1. AgGaIr18Ta4 [I-4]: ML-DFT-r2SCAN shear modulus μ 175 GPa
2. BaCl2(101) deposited on cubic CdSe(100): ML-r2SCAN+rVV10 (remark: this method failed a lab check) work of separation W_sep 0.48 J/m²
3. RhIn on Ga2AsP(110): ML-DFT-r2SCAN interfacial energy γ 0.78 J/m²
4. ordered Ti0.25Hf0.75O2 [P1], temp. 300 K: ML-r2SCAN+U lattice contribution to thermal conductivity in the isotopically pure limit 5.1 W/mK